Estimates, from a fitted model

compound | ML-estimated shear modulus [gigapascals]
Sr2Ag6P5 32.5
CeNiSb 37.4
ScAlAg2Se4 16.1
NbCr<sub>2</sub>PO<sub>8</sub> 79
hexagonal V<sub>2</sub>FeGe (P6<sub>3</sub>/mmc) 84
Pd<sub>0.75</sub>In<sub>0.25</sub> 49.8
CaInNTi<sub>3</sub> 62
Nd4TlFeO9 56